Rough figures, taken from calculations and perturbed at random.

[approximate DFT (r2SCAN)] The migration barrier along [0 0 1] for Ni interstitial migration in zircon-type ZrSiO4 (+2 charge state, unpaired electrons: 2) is 0.60 eV.
Using approximate DFT (r2SCAN), we find that the metastable triple donor level (3+/2+) above E_v for the Hf-Si pair (Hf_Si–Si_N) in β-silicon nitride (remark: Hf_Si–Si_N(+3) may not be converged) is 0.72 eV.
Evaluating the metastable donor level (+/0) above E_v for the C-Zn pair (C_N–Zn_Ga) in wurtzite gallium(III) nitride (P6_3mc) with approximate DFT (r2SCAN) gives -0.08 eV.
We consider the In0.5Al0.5P/Ge heterojunction, pseudomorphic on Ge(110), for which the approximate HSE06 + SOC valence band offset E_v(In0.5Al0.5P) − E_v(Ge) is about -1.5 eV.
For the Al-N pair (Al_B–N_B) in h-boron nitride (P6_3/mmc), approximate hybrid DFT (HSE06) gives the binding energy E_b (Fermi level in the middle of the gap, positive means attraction) as 0.0 eV.
The approximate hybrid DFT (HSE06) value of the double acceptor level (-/2-) above E_v for the P-vacancy pair (P_Se–V_Se) in 2H-tungsten diselenide (remark: P_Se–v_Se(-2) has its parts in two layers) is about 1.21 eV.
Our approximate DFT (r2SCAN) estimate of the ΔE_seg (bulk Ge → interface) for interstitial O at the Ge/Si0.25Ge0.75(001) interface (1.59×10¹⁴ cm⁻²) (remark: the alloy is an ordered stand-in) is -1.83 eV.
The predicted metastable triple donor level (3+/2+) above E_v for the S-Sn pair (S_O–Sn_Hf) in monoclinic hafnia (remark: a level of S_O–Sn_Hf may be missing), using approximate DFT (r2SCAN), is about 0.67 eV.
Method: approximate DFT (r2SCAN); property: grain-boundary segregation free energy ΔG_seg; structure: hydrogen in hexagonal close-packed cobalt at 550 K; value: 0.3 eV.
The predicted conduction band offset E_c(CaSnO3) − E_c(LaAl0.25Sc0.75O3) for the LaAl0.25Sc0.75O3/CaSnO3 heterojunction, pseudomorphic on SrTiO3(001) (remark: this method failed a lab check: barrier for electrons), using approximate dielectric-dependent hybrid + SOC, is -1.97 eV.
Modelling the Al-Li pair (Al_Zn–Li_Zn) in B4 zinc(II) oxide (remark: a level of Li_Zn(0) may be missing; Li_Zn probably holds its hole too weakly here) with approximate hybrid DFT (HSE06), one finds that the binding energy E_b (neutral pair from neutral constituents, positive means attraction) is about 2.86 eV.
The approximate r2SCAN+rVV10 with HSE06 band edges number for the Schottky barrier height for electrons of P4/mmm CuAu(101) on P-3m1 Mg3Nb6O11(01-12) (remark: this method failed a lab check: a barrier's change between two metals on one substrate) is about 0.34 eV.
The approximate r2SCAN+rVV10 with HSE06 band edges result for the conduction band offset E_c(As2Te3) − E_c(LaAlO3) of C2/m As2Te3(001) on R-3c LaAlO3(01-12) is about -2.10 eV.
We consider the boron interstitial at site 2 (3 Ti, 2 Ge and 4 Si neighbours) in an amorphous Ti0.50(Si,Ge)0.50 contact layer on Si0.5Ge0.5 (sample 16), for which the approximate HSE06 + SOC ΔE_seg (bulk reference) is -0.2 eV.
Next is a H-phase Ti2AlN(0001) contact to rhombohedral Ca2Pt3O8(0001) (remark: this method failed a lab check: a barrier's change between two metals on one substrate), where approximate r2SCAN+rVV10 with HSE06 band edges puts the Schottky barrier height for electrons at 2.24 eV.
The approximate hybrid DFT (HSE06) binding energy E_b (neutral pair from neutral constituents, positive means attraction) for the Li-S pair (Li_Ga–S_N) in wurtzite gallium(III) nitride is about 3.92 eV.
Note that the approximate hybrid DFT (HSE06) metastable transition level (6+/5+) above E_v for the C-Hf pair (C_O–Hf_Al) in α-aluminum oxide (R-3c) (remark: C_O–Hf_Al(+5) may not be converged; the host may rearrange around C_O–Hf_Al(+5)) is 0.2 eV.
